1. NaPd (P4/mmm), (111) surface: ML-r²SCAN+rVV10 surface energy σ 0.77 J m⁻²
2. monoclinic Cd2 Cu1 Se4 Zn1 (P21/c), (010) facet: ML-r²SCAN+rVV10 surface energy σ 0.46 J m⁻²
3. monoclinic Al1 Ge1 N3 Zn1 (P21), (101) facet: ML-r2SCAN meta-GGA surface energy σ 2.01 J m⁻²
4. orthorhombic Al2 As1 Rh5 (Pbam), (210) facet: ML-r2SCAN meta-GGA surface energy σ 1.86 J m⁻²